# A fitted model's guesses for real and hypothetical materials (not simulated directly)

Mg2NiO3 in P-3m1, (20-21) surface, from the bulk band edges | ML-HSE06 hybrid DFT | IP: 5.85 eV